Approximate values from a learned model for known or invented materials:

ML-r²SCAN+rVV10 run on bixbyite-type indium oxide (110)–Cu3Au(111) interface (remark: this method failed a lab check) finished: work of separation = 1.48 J/m²
ML-r²SCAN+rVV10 run on Nb(110) on BeAl2O4(101) (olivine structure) (remark: this method failed a lab check) finished: work of separation = 1.92 J/m²
ML-r²SCAN+rVV10 run on lanthanum oxyorthosilicate (100)–zinc(0001) interface (remark: this method failed a lab check) finished: work of separation = 0.84 J/m²
ML-r²SCAN+rVV10 run on SrO-ended strontium titanate (001)–ruthenium(0001) interface (remark: this method failed a lab check) finished: work of separation = 0.88 J/m²
ML-r²SCAN+rVV10 run on diniobium carbide (01−12)–cobalt(0001) interface (remark: this method failed a lab check) finished: work of separation = 3.69 J/m²
ML-r²SCAN+rVV10 run on In(101) on Mo-ended Mo3Si(110) (A15 structure) (remark: this method failed a lab check) finished: work of separation = 2.92 J/m²
ML-r²SCAN+rVV10 run on Pb(111) on Nb2C(01−12) (anti-CdI2 structure) (remark: this method failed a lab check) finished: work of separation = 2.30 J/m²
ML-r²SCAN+rVV10 run on W(110) on Ta-ended Ta2N(0001) (ε-Fe2N structure) (remark: this method failed a lab check) finished: work of separation = 6.40 J/m²
ML-r²SCAN+rVV10 run on beryllium aluminate (100)–rhodium(001) interface (remark: this method failed a lab check) finished: work of separation = 1.99 J/m²
ML-r²SCAN+rVV10 run on ditungsten boride (101)–gold(001) interface (remark: this method failed a lab check) finished: work of separation = 3.60 J/m²
ML-r²SCAN+rVV10 run on C54-type titanium disilicide (001)–antimony(0001) interface (remark: this method failed a lab check) finished: work of separation = 0.96 J/m²
ML-r²SCAN+rVV10 run on lead fluoride (111)–cerium(001) interface (remark: this method failed a lab check) finished: work of separation = 1.62 J/m²
ML-r²SCAN+rVV10 run on Pb(111) on LiTaO3(10−10) (lithium niobate structure) (remark: this method failed a lab check) finished: work of separation = 0.35 J/m²
ML-r²SCAN+rVV10 run on yttrium fluoride (111)–magnesium(0001) interface (remark: this method failed a lab check) finished: work of separation = 0.53 J/m²
ML-r²SCAN+rVV10 run on Ti-ended Ti2AlC(0001)–gold(001) interface (remark: this method failed a lab check) finished: work of separation = 4.57 J/m²
ML-r²SCAN+rVV10 run on zirconium monosilicide (210)–iridium(001) interface (remark: this method failed a lab check) finished: work of separation = 5.06 J/m²
ML-r²SCAN+rVV10 run on hafnium silicate (101)–titanium aluminide (101) interface (remark: this method failed a lab check) finished: work of separation = 1.59 J/m²
ML-r²SCAN+rVV10 run on tantalum monoboride (111)–iridium(001) interface (remark: this method failed a lab check) finished: work of separation = 5.79 J/m²
ML-r²SCAN+rVV10 run on Os(0001) on Ni2Si(100) (Co2Si structure) (remark: this method failed a lab check) finished: work of separation = 4.41 J/m²
ML-r²SCAN+rVV10 run on tantalum pentoxide (111)–ruthenium aluminide (110) interface (remark: this method failed a lab check) finished: work of separation = 1.34 J/m²
ML-r²SCAN+rVV10 run on Zr-ended calcium zirconate (010)–rhodium(111) interface (remark: this method failed a lab check) finished: work of separation = 1.70 J/m²
ML-r²SCAN+rVV10 run on yttrium fluoride (001)–molybdenum(110) interface (remark: this method failed a lab check) finished: work of separation = 0.93 J/m²
ML-r²SCAN+rVV10 run on lithium chloride (001)–rhenium(0001) interface (remark: this method failed a lab check) finished: work of separation = 0.45 J/m²
ML-r²SCAN+rVV10 run on niobium nitride (110)–ruthenium(0001) interface (remark: this method failed a lab check) finished: work of separation = 4.26 J/m²
ML-r²SCAN+rVV10 run on ditungsten boride (101)–iridium(111) interface (remark: this method failed a lab check) finished: work of separation = 5.57 J/m²
ML-r²SCAN+rVV10 run on Mg(0001) on GeO2(101) (rutile structure) (remark: this method failed a lab check) finished: work of separation = 3.02 J/m²
ML-r²SCAN+rVV10 run on yttrium tantalate (−111)–iron(110) interface (remark: this method failed a lab check) finished: work of separation = 1.42 J/m²
ML-r²SCAN+rVV10 run on molybdenum monocarbide (10−10)–cobalt aluminide (110) interface (remark: this method failed a lab check) finished: work of separation = 4.47 J/m²
ML-r²SCAN+rVV10 run on Be(0001) on MgCO3(10−14) (calcite structure) (remark: this method failed a lab check) finished: work of separation = 0.34 J/m²
ML-r²SCAN+rVV10 run on Hf-ended strontium hafnate (101)–CuAu(101) interface (remark: this method failed a lab check) finished: work of separation = 1.19 J/m²
ML-r²SCAN+rVV10 run on boron arsenide (110)–lead(001) interface (remark: this method failed a lab check) finished: work of separation = 0.84 J/m²
ML-r²SCAN+rVV10 run on CuPd(110) on OsB2(210) (ruthenium diboride structure) (remark: this method failed a lab check) finished: work of separation = 3.37 J/m²